Rough figures, taken from calculations and perturbed at random.

Approximate r2SCAN | a-Al2O3 with a crystalline NbN overlayer, with 2 interfacial O atoms per nm² (remark: a learned potential made the glass) | unrelaxed work of separation | 2.45 J/m²
Density functional theory with approximate r2SCAN puts the unrelaxed work of separation for a-Al2O3 with a crystalline V overlayer (remark: a learned potential made the glass) at 2.95 J/m².
According to approximate r2SCAN+rVV10, the unrelaxed work of separation for monolayer BiOCl on Ti2CCl2 equals 0.6 J/m².
The value we adopt for the approximate r2SCAN unrelaxed work of separation of a-HfO2 with a Nb3Ta overlayer (remark: a learned potential made the glass) is 3.28 J/m².
Based on approximate r2SCAN, the unrelaxed work of separation for a-ZrO2 with a crystalline NbTaC2 overlayer, with 2 interfacial O atoms per nm² (remark: a learned potential made the glass) is estimated at 3.98 J/m².
